orthorhombic sodium strontium phosphide (NaSrP) [Pnma, No. 62], neutral P monovacancy (V$_\text{P}$), P-rich | ML-r²SCAN | ΔE$_{f}$ 3.99 eV